Sb2Se (Pnma), (100) surface by an ML model of the study of adsorption in HSE06 (starting from r2SCAN's structures) → E_ads of CH3 (HSE06) 1.31 eV
tetragonal Sc4NbN4 (I4/m) by ML-r2SCAN meta-GGA → G 129 GPa
tetragonal BaZn4Te4Se (P-4), Co at the Te position (CoTe) by ML-DD-RSH-CAM (remark: further charges may be stable) → E(0/-) - E_VBM 1.29 eV
cubic Hg4Se3S(210) (P-43m) by ML-r2SCAN meta-GGA → specific surface energy 0.23 J/m2
cubic cobalt arsenic sulfide (P213) by ML-r2SCAN meta-GGA → electronic dielectric constant 18.3
amorphous C0.74Zr0.26 (ρ = 2.264 g/cm³) by ML-r2SCAN+rVV10 (remark: a learned potential made the glass) → formation energy per atom 0.03 eV/atom
Ca4MgN (C2/m) by ML-r2SCAN meta-GGA → formation energy per atom -0.44 eV/atom
tetragonal Cu12Hg2Ge3S6F16 (P4/mnc) by ML-r2SCAN+rVV10 → B_0 61 GPa
trigonal Na7HgIn9Se18 (P312), neutral vacant Hg site (VHg), Hg-rich by ML-r2SCAN meta-GGA → formation energy E_f 2.02 eV
rhombohedral C3H18N3K3O9S3 (R-3) by ML-r2SCAN+rVV10 → G 7.8 GPa
amorphous Se0.74Ge0.26 by ML-HSE06 hybrid DFT (remark: a learned potential made the glass) → estimated band gap (tail states excluded) 2.39 eV
monoclinic CaTiSnO5 (C2/c) by ML-r2SCAN meta-GGA → optical dielectric constant calculated with r2SCAN 4.16